Surrogate-model predictions

| Crystal | Symmetry | System | Functional | Binding energy (positive if they attract) (Fermi level at the host's own trapped hole's level) [eV] |
|---|---|---|---|---|
| monoclinic HfO2 | P21/c | extra O atom between lattice sites and one Al atom in place of a host Hf atom side by side | ML-estimated HSE06 | 0.87 |